Mg₃PtAl₃Sn₂ (P6̄2m, No. 189) / ML-DFT (r2SCAN) / imaginary relative permittivity (2nk) at 633 nm 37
BaRh₄Sb₁₂ (Im3̄, No. 204) / ML-r2SCAN+rVV10 / imaginary relative permittivity (2nk) at 633 nm 26
YZn₁₁Au (C2/m, No. 12) / ML-DFT (r2SCAN) / imaginary relative permittivity (2nk) at 633 nm 28
Zn2MgAl2 (P4/mbm) / ML-DFT (r2SCAN) / imaginary relative permittivity (2nk) at 633 nm 31
MgCuZn₂ (Cmcm, No. 63) / ML-DFT (r2SCAN) / imaginary relative permittivity (2nk) at 633 nm 24
La₅GeCr₂ (I4/mcm, No. 140) / ML-DFT (r2SCAN) / imaginary relative permittivity (2nk) at 633 nm 22
Ca₄Ni₃Au (Pmm2, No. 25) / ML-DFT (r2SCAN) / imaginary relative permittivity (2nk) at 633 nm 15
Ti4PdSnN2 (P-6m2) / ML-DFT (r2SCAN) / imaginary relative permittivity (2nk) at 633 nm 21
La₂Zn₄AgAl₃ (P4̄m2, No. 115) / ML-DFT (r2SCAN) / imaginary relative permittivity (2nk) at 633 nm 21
Zn₂Ga₃Al (P2₁/m, No. 11) / ML-DFT (r2SCAN) / imaginary relative permittivity (2nk) at 633 nm 43
La₃Ni₂Ir₇ (R3̄m, No. 166) / ML-DFT (r2SCAN) / imaginary relative permittivity (2nk) at 633 nm 32
MnV₂Cr₁₂Mo₃ (F4̄3m, No. 216) / ML-DFT (r2SCAN) / imaginary relative permittivity (2nk) at 633 nm 45
BaPtFe₉ (P6₃/mmc, No. 194) / ML-DFT (r2SCAN) / imaginary relative permittivity (2nk) at 633 nm 20
ZrFeIn2 (Cmcm) / ML-DFT (r2SCAN) / imaginary relative permittivity (2nk) at 633 nm 22
ScIn₅Zn₇ (Imm2, No. 44) / ML-DFT (r2SCAN) / imaginary relative permittivity (2nk) at 633 nm 33
ScMgAgIn (F4̄3m, No. 216) / ML-DFT (r2SCAN) / imaginary relative permittivity (2nk) at 633 nm 12